crystal & functional & remark & energy of formation [eV/atom] \\
\hline
As$_{22}$Te$_{74}$Se$_{4}$ glass & ML-r2SCAN+D3 & a learned potential made the glass & 0.12 \\
amorphous Si72Sr18Al6Ti4 oxide & ML-DFT-r2SCAN & a learned potential made the glass & -3.02 \\
amorphous As64Mg19Y17 oxynitride with 7% N & ML-DFT-r2SCAN & a learned potential made the glass & -2.31 \\
amorphous Sb13Se58S29 & ML-r2SCAN+D3 & a learned potential made the glass & 0.04 \\